Machine-learning estimates for known or invented materials.

When the GaAs₀.₃₁₂₅P₀.₆₈₇₅/Al₀.₆₈₇₅Ga₀.₃₁₂₅P heterojunction (substrate: Al₀.₆₈₇₅Ga₀.₃₁₂₅P(001)) is calculated with ML-HSE06+SOC (remark: this method failed a lab check), the valence band offset of GaAs₀.₃₁₂₅P₀.₆₈₇₅ with respect to Al₀.₆₈₇₅Ga₀.₃₁₂₅P is 0.67 eV. When a dilute Zn impurity in cubic niobium [Im3̄m, No. 229] is calculated with ML-DFT-r2SCAN, the solution enthalpy referenced to the pure solute element is -0.06 eV. We ran ML-DD-r²SCANH with spin-orbit coupling on trigonal LaTmSeO₆ [P3̄1c, No. 163] (remark: 4f levels left out) and found that its predicted band gap is 5.68 eV. We ran ML-DFT-HSE06 on monoclinic NaTlRuCl₆ [C2, No. 5] and found that its predicted band gap is 1.63 eV. We ran ML-DFT-HSE06 on the (001) surface of CaNiPt2O6 [Cmmm] (from the bulk band edges) and found that its valence band maximum below the vacuum level is 6.34 eV. When the Y (101̄0)–single-layer Bi₂Te₃ interface is calculated with ML-r²SCAN+rVV10 with HSE06 band edges (remark: this method failed a lab check), the φBn is -0.54 eV. We ran ML-DFT-r2SCAN on Zr7TaN8 [Fm-3m] and found that its Drude plasma frequency is 7.62 eV. When orthorhombic Er₂SiO₄Te [Pbcm, No. 57] is calculated with ML-DFT-r2SCAN, the shear modulus is 65 GPa. When orthorhombic Ta₂GaCu [Amm2, No. 38] is calculated with ML-DFT-r2SCAN, the ρ(300 K) is 27.6 μΩ-cm. We ran ML-DFT-HSE06 on the (130) surface of Ca3PbF2 [Cmcm] (from the bulk band edges) and found that its valence band maximum below the vacuum level is 3.38 eV. When a (101̄0) slab of trigonal Ba₂MgBr₆ [P3̄m1, No. 164] (from the bulk band edges) is calculated with ML-DFT-r2SCAN, the valence band maximum below the vacuum level is 6.33 eV. When the HfN (100)–single-layer InSe interface is calculated with ML-r²SCAN+rVV10 with HSE06 band edges (remark: this method failed a lab check), the φBn is 0.43 eV. When AgNi/a-HfO₂ is calculated with ML-DFT-r2SCAN (remark: a learned potential made the glass), the unrelaxed W_sep is 0.74 J m-2. When bilayer AlGeTe3 is calculated with ML-r²SCAN+rVV10 (remark: this method failed a lab check), the separation work is 0.249 J m-2. We ran ML-DFT-r2SCAN on a dilute Sc solute in La [P63/mmc] and found that its solution enthalpy referenced to the pure solute element is 0.28 eV. When SiSbTeS glass (atomic ratio Si:Sb:Te:S = 9:60:25:6) is calculated with ML-r²SCAN+rVV10 (remark: a learned potential made the glass), the Young's modulus is 26.2 GPa.